Within ML-r2SCAN+rVV10, Li2TiI2Br2F2 in P21/m is found to have an electron mass (along c) of 5 m_e.